Approximate values from a learned model for known or invented materials (not first-principles results).

[ML-DD-RSH-CAM with spin-orbit coupling] SrCa3Lu8O16 (Pmc21): estimated bandgap = 6.67 eV